Rough figures, taken from calculations and perturbed at random

Crystal	Case	Theory	Stabilization energy of the pair in F_O(+1) + H_i(+1) → F_O–H_i(+2) [eV]
monoclinic HfO2	extra H atom between lattice sites in the first coordination shell of a single F atom replacing O	approximate HSE06	-0.18